Values estimated by a neural network for materials that may not exist (not calculations).

La2CuNiO6 (P-1) by ML-r2SCAN+U => B 169 GPa
RuCo3Hf2 (R-3m, No. 166) by ML-DFT-r2SCAN => B 190 GPa
Y3Mg2Ti6Zn4Bi3 (P-3m1) by ML-DFT-r2SCAN => B 73 GPa
AuCu7Pd4 (Imma, No. 74) by ML-DFT-r2SCAN => B 169 GPa
V10H16CdN2O4Cr4 (P-1, No. 2) by ML-r2SCAN+rVV10 => B 100 GPa
BaV3As4O12 (P1, No. 1) by ML-r2SCAN+U => B 53 GPa
Nb2Mn3Ta5P5 (P63/mmc, No. 194) by ML-DFT-r2SCAN => B 216 GPa
Y3LiBa (I4mm, No. 107) by ML-DFT-r2SCAN => B 23 GPa
InPt4La (F-43m, No. 216) by ML-DFT-r2SCAN => B 165 GPa
Sc8P5Te (R-3m, No. 166) by ML-DFT-r2SCAN => B 84 GPa
Y12Cu5Bi (Immm) by ML-r2SCAN+rVV10 => B 56 GPa
ZnIn4Cu3 (I4/mmm, No. 139) by ML-DFT-r2SCAN => B 76 GPa
NiRhAs (P4/nmm) by ML-DFT-r2SCAN => B 201 GPa
Y3Ni (R-3m, No. 166) by ML-DFT-r2SCAN => B 49 GPa
RbAuSe2 (P4/mbm) by ML-r2SCAN+rVV10 => B 20 GPa
Mg3Au6Eu2 (R-3c, No. 167) by ML-DFT-r2SCAN => B 75 GPa
GaIrY2 (R3m, No. 160) by ML-r2SCAN+rVV10 => B 76 GPa
Sr2ScY2 (P63mc, No. 186) by ML-DFT-r2SCAN => B 24 GPa
RuIr6Ag (P4/mmm) by ML-DFT-r2SCAN => B 308 GPa
Ru4As3 (Pnma, No. 62) by ML-DFT-r2SCAN => B 193 GPa
Ag4Ga6ZnHf3 (I41/amd, No. 141) by ML-DFT-r2SCAN => B 113 GPa
Y5GeNb4 (P-1, No. 2) by ML-DFT-r2SCAN => B 73 GPa
Ti4HfSbTe (I4/mmm, No. 139) by ML-r2SCAN+rVV10 => B 102 GPa
HfSbTe7 (Pmm2, No. 25) by ML-r2SCAN+rVV10 => B 27 GPa
Y2CoIn6 (Cmmm) by ML-DFT-r2SCAN => B 67 GPa
Co2Pt2O5 (Imma) by ML-DFT-r2SCAN => B 173 GPa
Cu3Fe4As6O24 (P-1, No. 2) by ML-r2SCAN+U => B 95 GPa
Zr2Li5S8I (R-3m, No. 166) by ML-DFT-r2SCAN => B 40 GPa
Ba3Ge2In4 (C2/m) by ML-DFT-r2SCAN => B 35 GPa
Hf4RbN5 (R3m, No. 160) by ML-DFT-r2SCAN => B 178 GPa
TlBi2Sc4Se (P2/m, No. 10) by ML-r2SCAN+rVV10 => B 67 GPa
Ca3As2O6 (P21/c, No. 14) by ML-DFT-r2SCAN => B 58 GPa